Rough figures, taken from calculations and perturbed at random

F migration by the interstitial mechanism in Cu2O in Pn-3m (cuprite, charge -1) was studied in approximate r2SCAN (remark: The lowest form's or the saddle's largest moves, in the smaller cell and then in HSE06, add up to over 0.8 Å, so HSE06's value is less sure), where its 3D migration energy barrier Em equals 0.15 eV.
Al diffusing interstitially in ZnSe (+1 charge state) was studied in approximate r2SCAN, where its 3D migration energy barrier Em equals 0.89 eV.
As migration by the interstitial mechanism in GaP in F-43m (zinc-blende, charge +1) was studied in approximate r2SCAN, where its 3D migration energy barrier Em equals 1.25 eV.
Within approximate r2SCAN, F migration by the interstitial mechanism in Ga2O3 in C2/m (β-phase, charge +1) (remark: The lowest form's or the saddle's largest moves, in the smaller cell and then in HSE06, add up to over 0.8 Å, so HSE06's value is less sure; At the highest saddle the closed shell isn't the lowest electronic state) is found to have a migration barrier height along [0 1 0] of 1.45 eV.
Co diffusing interstitially in wurtzite BeO (neutral, unpaired electrons: 1) was studied in approximate r2SCAN, where its migration barrier in the (0 0 1) plane equals 0.54 eV.
Cr diffusing interstitially in anatase TiO2 (+3 charge state, unpaired electrons: 3) was studied in approximate HSE06, where its 3D migration energy barrier Em equals 1.16 eV.
Au diffusing interstitially in polar orthorhombic HfO2 (-1 charge state) was studied in approximate r2SCAN (remark: In r2SCAN a form with the displaced host atom further from the guest, or the host further rearranged, lies up to 0.1 eV below the lowest compact form), where its migration barrier height along [0 0 1] equals 1.56 eV.
S migration by the interstitial mechanism in Al2O3 in R-3c (corundum, charge -2) was studied in approximate r2SCAN, where its 3D migration energy barrier Em equals 2.32 eV.
Mg diffusing interstitially in zircon-type HfSiO4 (+2 charge state) was studied in approximate r2SCAN, where its migration barrier height along [0 0 1] equals 0.45 eV.
N diffusing interstitially in fluorite-type CaF2 (-1 charge state, unpaired electrons: 2) was studied in approximate r2SCAN, where its 3D migration energy barrier Em equals 0.59 eV.
Sn diffusing interstitially in orthorhombic Si2N2O (+2 charge state) was studied in approximate r2SCAN, where its migration barrier height along [0 0 1] equals 1.19 eV.
Within approximate r2SCAN, vacancy-assisted diffusion of substitutional Zr on Ta sites in bcc Ta is found to have a 3D migration energy barrier Em of 0.68 eV.
Within approximate r2SCAN, Au diffusing interstitially in zinc-blende BAs (-1 charge state) is found to have a migration barrier in the (1 1 -1) plane of 2.09 eV.
Within approximate r2SCAN, vacancy-assisted diffusion of substitutional Zr on La sites in hexagonal La2O3 (-2 charge state) is found to have a migration barrier in the (0 0 1) plane of 2.23 eV.
Na diffusing interstitially in monoclinic ZrO2 (+1 charge state) was studied in approximate HSE06, where its migration barrier in the (-1 0 2) plane equals 2.94 eV.
Within approximate r2SCAN, Ag diffusing interstitially in β-Si3N4 (+1 charge state) is found to have a migration barrier height along [0 0 1] of 0.19 eV.
In migration by the interstitial mechanism in AlN in P63mc (wurtzite, charge +1) was studied in approximate r2SCAN (remark: r2SCAN's barrier changed by +0.47 eV from the smaller supercell to the larger, so it may not be converged in the cell's size), where its migration barrier in the (0 0 1) plane equals 0.13 eV.
H diffusing interstitially in rhombohedral YOF (+1 charge state) was studied in approximate r2SCAN, where its migration barrier in the (0 0 1) plane equals 0.15 eV.
Within approximate r2SCAN, vacancy-assisted diffusion of substitutional N on O sites in bixbyite Sc2O3 (-1 charge state) is found to have a 3D migration energy barrier Em of 2.47 eV.
Within approximate r2SCAN, Zr diffusing interstitially in zinc-blende BN (+4 charge state) (remark: In r2SCAN a form with the displaced host atom further from the guest, or the host further rearranged, lies up to 0.6 eV below the lowest compact form) is found to have a 3D migration energy barrier Em of 3.72 eV.
Sb migration by the interstitial mechanism in ZnTe in F-43m (zinc-blende, charge -1) was studied in approximate r2SCAN (remark: The final single points moved r2SCAN's barrier by +0.14 eV, so it depends on the k-points, or on which electronic state a run finds), where its 3D migration energy barrier Em equals 0.7 eV.
Within approximate r2SCAN, Ag migration by the vacancy mechanism in Rh in Fm-3m (fcc, on Rh's site, paired with a vacancy of Rh) is found to have a 3D migration energy barrier Em of 1.54 eV.
Vacancy-assisted diffusion of substitutional Zr on Ta sites in WC-type TaN was studied in approximate r2SCAN, where its 3D migration energy barrier Em equals 4.15 eV.
Sn diffusing interstitially in zinc-blende ZnS (+2 charge state) was studied in approximate HSE06 (remark: In r2SCAN a form with the displaced host atom further from the guest, or the host further rearranged, lies up to 0.2 eV below the lowest compact form), where its 3D migration energy barrier Em equals 0.51 eV.